Cd0.9375Zn0.0625Se/Zn0.1875Mg0.8125S0.5625Se0.4375 heterojunction (substrate: MgS(001))
functional: ML-HSE06+SOC
remark: this method failed a lab check
valence band lineup (Zn0.0625Cd0.9375Se measured from Zn0.1875Mg0.8125S0.5625Se0.4375): 1.11 eV

Cd0.6875Zn0.3125Se/Al0.5625In0.4375As heterojunction (substrate: In0.75Al0.25As(001))
functional: ML-HSE06+SOC
remark: this method failed a lab check
valence band lineup (Zn0.3125Cd0.6875Se measured from In0.4375Al0.5625As): -0.62 eV